ML-r²SCAN predicts that LaPt2Zn (Fm-3m, #225) has an estimated band gap of 0.00 eV. ML-r²SCAN predicts that a (130)-oriented barium stannate surface (Cmcm, #63) has an ionization potential of 4.30 eV.